Machine-learning estimates, not calculations

estimated DFT (r2SCAN) gives Ta migration by the vacancy mechanism in SiC (F-43m) (3C, on C's site, paired with a vacancy of C, charge +2) a migration barrier of 5.99 eV.